Properties predicted by machine learning for known or invented materials (not first-principles results)

We ran ML-r2SCAN+rVV10 with HSE06 band edges on the interface between Li(110) and In₂O₃(112̄0) (corundum structure) and found that its n-type Schottky barrier height is -0.74 eV.

We ran ML-r2SCAN+rVV10 with HSE06 band edges on the interface between Ni(111) and Si-terminated La₂SiO₅(010) (X1 oxyorthosilicate type) and found that its n-type Schottky barrier height is 2.36 eV.

We ran ML-r2SCAN+rVV10 with HSE06 band edges on the interface between Cu₃Au(111) and LaInO₃(001) (orthorhombic perovskite type) and found that its n-type Schottky barrier height is 1.77 eV.

We ran ML-r2SCAN+rVV10 with HSE06 band edges on the interface between Cu₃Au(111) and HfO₂(1̄11) (baddeleyite structure) and found that its n-type Schottky barrier height is 2.10 eV.

When the interface between TiN(001) and LiGaO₂(100) (β-NaFeO2 type) is calculated with ML-r2SCAN+rVV10 with HSE06 band edges, the n-type Schottky barrier height is 1.07 eV.

We ran ML-r2SCAN+rVV10 with HSE06 band edges on the interface between Ni(001) and BaWO₄(101) (scheelite type) and found that its n-type Schottky barrier height is 2.21 eV.

We ran ML-r2SCAN+rVV10 with HSE06 band edges on Sb(0001) on ZrO2(210) (polar orthorhombic hafnia structure) and found that its n-type Schottky barrier height is 2.46 eV.

When Cu(001) on CaF2(110) (fluorite structure) is calculated with ML-r2SCAN+rVV10 with HSE06 band edges, the n-type Schottky barrier height is 4.24 eV.

We ran ML-r2SCAN+rVV10 with HSE06 band edges on the interface between Sn(100) and ScPO₄(100) (zircon type) and found that its n-type Schottky barrier height is 2.01 eV.

We ran ML-r2SCAN+rVV10 with HSE06 band edges on the interface between Ni(001) and KTaO₃(110) (cubic perovskite type) and found that its n-type Schottky barrier height is -0.17 eV.

When the interface between Ru(0001) and LaAlO₃(101̄0) (rhombohedral perovskite type) is calculated with ML-r2SCAN+rVV10 with HSE06 band edges, the n-type Schottky barrier height is 2.08 eV.

When the interface between CuAu(101) and LiGaO₂(010) (β-NaFeO2 type) is calculated with ML-r2SCAN+rVV10 with HSE06 band edges, the n-type Schottky barrier height is 1.99 eV.